Ba$_4$As$_2$BrF (Pmc2$_1$, No. 26)
functional: ML-r²SCAN+rVV10
m$_h$*: 1.56 m₀